Machine-learning estimates for known or invented materials.

Calculations on Ag<sub>5</sub>Au<sub>3</sub>S<sub>4</sub> (P1) with ML-DFT-r2SCAN yield a shear modulus of elasticity of 8.6 GPa.

Calculations on CuTiNbO<sub>5</sub> (P2<sub>1</sub>) with ML-DFT-HSE06 yield an electronic part of the relative permittivity (ε<sub>el</sub>) of 4.71.